Neural-network predictions for materials that may not exist (not first-principles results).

## Si3Te2 [I4/mmm]
ML-PBEsol with spin–orbit coupling results
ρ(300 K): 26.3 micro-ohm cm

## tetragonal HgCdTe2(001) [zincblende (100)]/cubic carbon(100) interface, lattice match 4
ML-r2SCAN+rVV10 with HSE06 band edges results
VBO (HgCdTe2 relative to C): 0.82 eV